Estimated by a model fitted to DFT

{"formula": "monoclinic hafnium dioxide", "case": "Cd interstitial migration, q=+2", "xc": "estimated DFT (r2SCAN)", "migration barrier [eV]": 2.49}
{"formula": "zinc-blende GaAs", "sg": "F-43m", "case": "Lu on Ga's site next to a vacancy of As", "xc": "surrogate hybrid DFT (HSE06)", "binding energy (positive if they attract) (Lu_Ga(0) + v_As(-1) → Lu_Ga–v_As(-1)) [eV]": 0.79}
{"formula": "sapphire (aluminium oxide)", "case": "(F_O + Ag_Al) complex", "xc": "surrogate hybrid DFT (HSE06)", "binding energy (positive if they attract) (Ag_Al(-2) + F_O(+1) → Ag_Al–F_O(-1)) [eV]": 1.53}
{"formula": "C-type scandium(III) oxide", "case": "(Fe_i + Mg_Sc) complex", "xc": "estimated hybrid DFT (HSE06)", "binding energy (positive if they attract) (Mg_Sc(-1) + Fe_i(0) → Mg_Sc–Fe_i(-1)) [eV]": 0.28}
{"formula": "wurtzite AlN", "sg": "P63mc", "case": "Cl on N's site next to Si on N's site", "xc": "ML-predicted hybrid DFT (HSE06)", "binding energy (positive if they attract) (Cl_N(+2) + Si_N(0) → Cl_N–Si_N(+2)) [eV]": 0.22}
{"formula": "monoclinic HfZrO4 (hafnium zirconate)", "sg": "Pc", "case": "(Cu_i + Be_i) complex, long-range-ordered alloy", "xc": "ML-predicted hybrid DFT (HSE06)", "binding energy (positive if they attract) (Be_i(0) + Cu_i(+1) → Be_i–Cu_i(+1)) [eV]": 0.47}
{"formula": "ZrO2", "sg": "P21/c", "case": "Au migration by the interstitial mechanism, monoclinic, charge +1", "xc": "ML-predicted DFT (r2SCAN)", "migration barrier [eV]": 2.29}
{"formula": "GaN (gallium(III) nitride)", "case": "(Lu_Ga + Hf_Ga) complex", "xc": "ML-estimated hybrid DFT (HSE06)", "binding energy (positive if they attract) (Fermi level at mid-gap) [eV]": 0.07}
{"formula": "4H-carborundum", "sg": "P6_3mc", "case": "(Zn_C + C_Si) complex", "xc": "surrogate hybrid DFT (HSE06)", "binding energy (positive if they attract) (C_Si(0) + Zn_C(-2) → C_Si–Zn_C(-2)) [eV]": 1.47}
{"formula": "Si (elemental silicon)", "case": "(v_Si + Ag_Si) complex", "xc": "ML-hybrid DFT (HSE06)", "binding energy (positive if they attract) (Ag_Si(+1) + v_Si(0) → Ag_Si–v_Si(+1)) [eV]": 3.01}
{"formula": "rutile germanium oxide", "case": "Be interstitial migration, q=+2", "xc": "ML-estimated hybrid DFT (HSE06)", "migration barrier [eV]": 0.73}
{"formula": "h-boron nitride", "sg": "P6_3/mmc", "case": "(Ni_i + B_N) complex", "xc": "estimated hybrid DFT (HSE06)", "binding energy (positive if they attract) (between neutral defects) [eV]": 2.71}
{"formula": "anatase TiO2", "sg": "I41/amd", "case": "C on O's site next to Hf on Ti's site", "xc": "ML-estimated hybrid DFT (HSE06)", "binding energy (positive if they attract) (between neutral defects) [eV]": -0.15}
{"formula": "wurtzite ZnO", "sg": "P63mc", "case": "Fe on Zn's site next to Ta on Zn's site", "xc": "ML-hybrid DFT (HSE06)", "binding energy (positive if they attract) (Fermi level at the conduction band's bottom) [eV]": 0.22}
{"formula": "ZrSiO4", "sg": "I41/amd", "case": "S migration by the interstitial mechanism, zircon-type, charge +2", "xc": "estimated DFT (r2SCAN)", "migration barrier [eV]": 1.39}
{"formula": "orthorhombic yttrium trifluoride", "case": "diffusion of F-site I via F vacancies, q=-1", "xc": "surrogate hybrid DFT (HSE06)", "migration barrier [eV]": 2.5}